Calculated results with some random noise added

compound & space group & system & method & binding energy for all-neutral constituents [eV] \\
\hline
o-HfO2 & Pca21 & Sc_Hf-Ta_Hf complex & approximate HSE06 & 4.36 \\